Estimates for ideal, clean interfaces

We ran ML-r2SCAN+rVV10 on TaB2(10-12) (P6/mmm) grown on NaI(100) (Fm-3m) (remark: this method failed a lab check: work of separation) and found that its work of separation is 0.72 J/m².
When MgO(100) (Fm-3m) grown on CaHCl(001) (P4/nmm) is calculated with ML-r2SCAN+rVV10, the work of separation is 0.27 J/m².
When Nb3Sn(110) (Pm-3n) grown on Al(110) (Fm-3m) is calculated with ML-r2SCAN+rVV10, the work of separation is 4.34 J/m².
When P6/mmm YSi2(11-20) on P63/mmc YSF(0001) is calculated with ML-r2SCAN+rVV10 (remark: this method failed a lab check: work of separation), the work of separation is 0.9 J/m².
When NbN(10-11) (P-6m2) grown on NaCl(100) (Fm-3m) is calculated with ML-r2SCAN+rVV10 (remark: this method failed a lab check: work of separation), the work of separation is 0.96 J/m².
When Ag(100) (Fm-3m) grown on HfW2(111) (Fd-3m) is calculated with ML-r2SCAN+rVV10, the work of separation is 3.17 J/m².
We ran ML-r2SCAN+rVV10 on W2C(010) (Pbcn) grown on CdAs2(100) (I4122) (remark: this method failed a lab check: work of separation) and found that its work of separation is 2.29 J/m².
We ran ML-r2SCAN+rVV10 on Pm-3m ScRh3(100) on P63mc PbI2(0001) (remark: this method failed a lab check: work of separation) and found that its work of separation is 1.06 J/m².
When AlAs(100) (F-43m) grown on Sr2Ge(001) (Pnma) is calculated with ML-r2SCAN+rVV10, the work of separation is 1.49 J/m².
We ran ML-r2SCAN+rVV10 on NbGe2(10-10) (P6222) grown on RbAlF4(001) (P4/mbm) (remark: this method failed a lab check: work of separation) and found that its work of separation is 0.19 J/m².
When a film of Zr(0001) on Ta3N5(011) is calculated with ML-r2SCAN+rVV10 (remark: this method failed its lab check), the work of separation is 3.14 J/m².
When Pm-3m LaMg(100) on P42/mnm V8N(110) is calculated with ML-r2SCAN+rVV10, the work of separation is 2.71 J/m².